Machine-learning estimates for known or invented materials:

With ML-r²SCAN with HSE06's shift, we obtain for a-(HfO$_{2}$)$_{0.483}$(ZnO)$_{0.393}$(Bi$_{2}$O$_{3}$)$_{0.124}$ (remark: a learned potential made the glass; this method failed a lab check) a refractive index at 633 nm of 2.164.
With ML-r2SCAN, we obtain for AgNiGa4 [Cmcm] an isochoric specific heat at 298 K of 0.323 J/(g K).